Surrogate-model predictions

## film of iridium(111) on Mo-terminated strontium molybdate(IV) (001)
surrogate r2SCAN+rVV10 results
remark: this method has passed no lab check, and failed one on pairs that react
interfacial cleavage energy: 2.8 J/m2

## indium(110)/YAg(110)
surrogate r2SCAN+rVV10 results
work of separation (WoS): 2 J/m2

## Fm-3m Cu(100) on Pnma Ca2Si(100)
surrogate r2SCAN+rVV10 results
remark: this method failed a lab check: work of separation
work of separation (WoS): 1.5 J/m2

## Zr2Se(100)/Cu2SiS3(010)
surrogate r2SCAN+rVV10 results
remark: this method failed a lab check: work of separation
work of separation (WoS): 1.7 J/m2

## actinium(110)/yttrium scandate (100)
surrogate r2SCAN+rVV10 results
remark: this method failed a lab check: work of separation
work of separation (WoS): 1.3 J/m2

## Co2FeSi(110)/lutetium titanate (110)
surrogate r2SCAN+rVV10 results
remark: this method failed a lab check: work of separation
work of separation (WoS): 1.4 J/m2

## CuPd(110) on TiO2(001) (anatase structure)
surrogate r2SCAN+rVV10 results
remark: this method failed a lab check: a work of adhesion's change between two substrates
interfacial cleavage energy: 1.2 J/m2

## nickel nitride (0001)/thallium bismuth telluride (01-12)
surrogate r2SCAN+rVV10 results
remark: this method failed a lab check: work of separation
work of separation (WoS): 2 J/m2

## film of aluminum(001) on lithium gallate (100)
surrogate r2SCAN+rVV10 results
remark: this method failed a lab check: a work of adhesion's change between two substrates
interfacial cleavage energy: 2 J/m2

## HfSiS(001)/copper diselenide (101)
surrogate r2SCAN+rVV10 results
work of separation (WoS): 0.3 J/m2

## Pd3Sn(110)/La2TiO5(100)
surrogate r2SCAN+rVV10 results
remark: this method failed a lab check: work of separation
work of separation (WoS): 1.5 J/m2

## film of ruthenium(0001) on molybdenum disilicide (001)
surrogate r2SCAN+rVV10 results
remark: this method has passed no lab check, and failed one on pairs that react
interfacial cleavage energy: 4.7 J/m2

## molybdenum phosphide (10-10)/tetrairon nitride (111)
surrogate r2SCAN+rVV10 results
work of separation (WoS): 4.5 J/m2

## copper(I) chloride (100)/potassium selenide (110)
surrogate r2SCAN+rVV10 results
work of separation (WoS): 0.8 J/m2

## dysprosium(10-10)/beryllium(0001)
surrogate r2SCAN+rVV10 results
work of separation (WoS): 2.7 J/m2

## zinc gallium telluride (100)/magnesium germanium phosphide (001)
surrogate r2SCAN+rVV10 results
work of separation (WoS): 1.1 J/m2

## wurtzite copper(I) iodide (11-20)/CaZn2As2(0001)
surrogate r2SCAN+rVV10 results
work of separation (WoS): 0.4 J/m2

## Cr5B3(112)/AgCu2PS4(010)
surrogate r2SCAN+rVV10 results
remark: this method failed a lab check: work of separation
work of separation (WoS): 3 J/m2

## Pmmn RuB2(100) on Fd-3m YIr2(111)
surrogate r2SCAN+rVV10 results
work of separation (WoS): 4 J/m2

## SrMg2Sb2(0001)/gallium fluoride (0001)
surrogate r2SCAN+rVV10 results
work of separation (WoS): 2.1 J/m2

## HfRu(110)/TmNiSb(110)
surrogate r2SCAN+rVV10 results
remark: this method failed a lab check: work of separation
work of separation (WoS): 3.4 J/m2

## yttrium dihydride (110)/calcium cyanamide (01-12)
surrogate r2SCAN+rVV10 results
remark: this method failed a lab check: work of separation
work of separation (WoS): 1.4 J/m2

## Hf2Ge(101)/AlTi4N3(0001)
surrogate r2SCAN+rVV10 results
work of separation (WoS): 3.8 J/m2

## nickel monoboride (110)/niobium diboride (0001)
surrogate r2SCAN+rVV10 results
work of separation (WoS): 5 J/m2

## titanium carbide (100)/titanium(III) oxide (11-20)
surrogate r2SCAN+rVV10 results
work of separation (WoS): 2.5 J/m2

## Pnma LaGaO3(001) on F-43m AlAs(110)
surrogate r2SCAN+rVV10 results
work of separation (WoS): 2 J/m2

## Pd7Se4(010)/YbHg(100)
surrogate r2SCAN+rVV10 results
work of separation (WoS): 3.1 J/m2

## hafnium disulfide (0001)/Cu2MgSiS4(010)
surrogate r2SCAN+rVV10 results
work of separation (WoS): 0.3 J/m2

## lanthanum hafnate (110)/zinc orthostannate (100) [spinel (110)]
surrogate r2SCAN+rVV10 results
work of separation (WoS): 1.1 J/m2

## YGe3(010)/Pd3Te2(010)
surrogate r2SCAN+rVV10 results
work of separation (WoS): 3 J/m2

## chromium(111)/Cu3Al(021)
surrogate r2SCAN+rVV10 results
work of separation (WoS): 3.2 J/m2

## Pna21 MgGeN2(010) on Fm-3m HfO2(110)
surrogate r2SCAN+rVV10 results
work of separation (WoS): 1.6 J/m2